These calculated values have been blurred a little, so none is exact.

System: the complex formed by F incorporated on the O sublattice and Si incorporated on the Sc sublattice in cubic Sc2O3 (Ia-3); functional: approximate PBE0; metastable acceptor ionization energy (0/−): about 5.60 eV.
Question: For the complex formed by N incorporated on the O sublattice and a Zn vacancy defect in ZnO (remark: N_O–v_Zn can rearrange into a lower defect), what is the metastable (−/2−) CTL above the VBM in approximate DFT-HSE06? Answer: about 1.14 eV.
Method: approximate DFT-r2SCAN; property: metastable (2+/+) CTL above the VBM; structure: the complex formed by La incorporated on the Hf sublattice and N incorporated on the O sublattice in HfSiO4 (I41/amd) (remark: La_Hf–N_O(+1) has rearranged away from the named sites; the host may rearrange around La_Hf–N_O(+1)); value: about 0.59 eV.
Estimated metastable (+/0) CTL above the VBM for the complex formed by P on a lattice site and the C self-interstitial in cubic diamond (C) (remark: P_C–C_i(+1) is lower with its parts further apart; P_C–C_i(0) is lower with its parts further apart) (approximate DFT-HSE06): 2.57 eV.
Result for the complex formed by C incorporated on the O sublattice and the Cu interstitial in sapphire (Al2O3) (remark: the host may rearrange around C_O–Cu_i(+3); a level of C_O–Cu_i may be missing), approximate DFT-r2SCAN level, metastable (3+/2+) CTL above the VBM: about 0.95 eV.
Going by approximate PBE0, the metastable (2+/+) CTL above the VBM for S incorporated on the O sublattice in bixbyite In2O3 (Ia-3) should be about 3.03 eV.
For reference, the approximate DFT-HSE06 metastable (−/2−) CTL above the VBM for the complex formed by Al incorporated on the La sublattice and Ge incorporated on the La sublattice in hexagonal La2O3 (P-3m1) is about 5.1 eV.
Applied to the complex formed by Si incorporated on the Hf sublattice and the O self-interstitial in ZrHfO4 (Pc, alloy with ordered site occupancy), approximate DFT-HSE06 gives the metastable (+/0) CTL above the VBM as 1.54 eV.
Turning to the complex formed by Ca incorporated on the Al sublattice and the H interstitial in AlN, the approximate DFT-HSE06 metastable (−/2−) CTL above the VBM amounts to 2.7 eV.
If approximate DFT-r2SCAN is used for the complex formed by C incorporated on the O sublattice and C incorporated on the O sublattice in quartz (SiO2) (P3221) (remark: C_O–C_O(-4) may not be converged), the resulting metastable (3−/4−) CTL above the VBM is about 6.3 eV.
The predicted metastable acceptor ionization energy (0/−) for an O vacancy defect in bromellite (BeO), using approximate PBE0, is about 9.1 eV.
Applied to the complex formed by Si incorporated on the Ge sublattice and an O vacancy defect in hexagonal GeO2 (remark: Si_Ge–v_O(+2) may not be converged), approximate DFT-r2SCAN gives the metastable (2+/+) CTL above the VBM as about 2.63 eV.
The entry for the complex formed by O incorporated on the N sublattice and Si incorporated on the B sublattice in cubic BN records the approximate DFT-HSE06 metastable (+/0) CTL above the VBM as 3.84 eV.
The approximate DFT-HSE06 metastable (+/0) CTL above the VBM for the complex formed by Al incorporated on the Sc sublattice and the H interstitial in cubic Sc2O3 (Ia-3) is about 5.90 eV.
